Neural-network predictions for possibly hypothetical materials (not calculations).

Calculations on metaboric acid [P1, No. 1] with ML-r2SCANh yield a predicted E$_{gap}$ of 7.7 eV. With ML-r2SCAN+U, we obtain for ErSi4O10 [P-1] (remark: 4f levels left out) a predicted E$_{gap}$ of 3.9 eV. Calculations on CsGaC$_9$Te$_2$ [P2$_1$/c, No. 14] with ML-r2SCAN+rVV10 yield a predicted E$_{gap}$ of 0.0 eV. Calculations on YMg$_2$ZnCu$_9$Ag$_3$ [R3m, No. 160] with ML-r²SCAN yield a predicted E$_{gap}$ of 0.0 eV. Calculations on (Br$_3$)(AsF$_6$) [P$\bar{1}$, No. 2] with ML-r2SCAN+rVV10 yield a predicted E$_{gap}$ of 2.1 eV. With ML-r2SCAN+rVV10, we obtain for PdCrSe [Pca21] a predicted E$_{gap}$ of 0.0 eV. With ML-r²SCAN, we obtain for KCuZrSe$_3$ [Cmcm, No. 63] a predicted E$_{gap}$ of 0.5 eV. Calculations on C$_4$H$_7$N$_3$O$_5$S [Cc, No. 9] with ML-r²SCAN yield a predicted E$_{gap}$ of 3.9 eV.